Ba3O(CO4) [I4/mcm, #140], H_i defect by ML-HSE (remark: further charges may be stable) => transition level above valence band (+1/0) 3.3 eV
bcc Ta, isolated Ru solute atom by ML-r²SCAN => heat of solution from its element -1.3 eV